Rough figures, taken from calculations and perturbed at random.

For the Ca-Zn pair (Ca_Ga–Zn_Ga) in GaN, the lowest energy found at a separation of 4.5 Å relative to the nearest-neighbor pair (charge state -2) expected from approximate DFT-r2SCAN is -0.13 eV.
Our approximate DFT-r2SCAN estimate of the lowest energy found at a separation of 4.21 Å relative to the nearest-neighbor pair (charge state 0) for F on O's site next to N on O's site in HfO2 (Pca21) is about 0.09 eV.
With approximate DFT-r2SCAN, the lowest energy found at a separation of 4.07 Å relative to the nearest-neighbor pair (charge state 0) for the N-Ta pair (N_O–Ta_Hf) in HfO₂ (Pca2₁, #29) is about 0.36 eV.
Within approximate DFT-r2SCAN, the lowest energy found at a separation of 4.34 Å relative to the nearest-neighbor pair (charge state -4) for the C-Mg pair (C_O–Mg_Hf) in ferroelectric orthorhombic HfO₂ comes to about -0.4 eV.
For the lowest energy found at a separation of 3.08 Å relative to the nearest-neighbor pair (charge state +2) for the O-Ti pair (O_N–Ti_Al) in AlN, the approximate DFT-r2SCAN value is about -0.27 eV.
Checked the approximate DFT-r2SCAN lowest energy found at a separation of 3.61 Å relative to the nearest-neighbor pair (charge state +1) for the C-N pair (C_Si–N_C) in 4H-SiC and got -0.06 eV.
With approximate DFT-r2SCAN, the lowest energy found at a separation of 3.68 Å relative to the nearest-neighbor pair (charge state +3) for the Zr-vacancy pair (Zr_Sc–V_O) in C-type Sc₂O₃ is about -0.17 eV.
The value we adopt for the approximate DFT-r2SCAN lowest energy found at a separation of 4.77 Å relative to the nearest-neighbor pair (charge state 0) of the F-Sc pair (F_O–Sc_Hf) in monoclinic HfO₂ is 0.44 eV.
Applied to F on O's site next to Ga on Al's site in alpha-Al2O3 (R-3c), approximate DFT-r2SCAN gives the lowest energy found at a separation of 3.86 Å relative to the nearest-neighbor pair (charge state +1) as 0.22 eV.
System: a vacancy of Hf next to a vacancy of O in monoclinic HfO2 (P21/c); functional: approximate DFT-r2SCAN; lowest energy found at a separation of 4.52 Å relative to the nearest-neighbor pair (charge state -2): about 1.57 eV.
Note on the Ag-Ga pair (Ag_Zn–Ga_Zn) in ZnO: lowest energy found at a separation of 4.56 Å relative to the nearest-neighbor pair (charge state 0) with approximate DFT-r2SCAN is about 0.33 eV.
